A fitted model's guesses for real and hypothetical materials (not calculations):

Ca2Ra2Sb3 in C2/m, No. 12
functional: ML-r2SCAN + spin-orbit coupling
SOC-induced valence-band spin splitting: 0.00 meV

Ca2ScAgS4 in P2/m
functional: ML-r2SCAN
r2SCAN band gap without spin-orbit coupling: 1.03 eV

Zn2CrSiN in I4/mcm, No. 140
functional: ML-r2SCAN
longitudinal sound velocity vL: 6.23 km/s

SiHf2Pd3 in P-3m1, No. 164
functional: ML-r2SCAN
avg. Im ε_inter for λ from 800 to 2500 nm: 38.0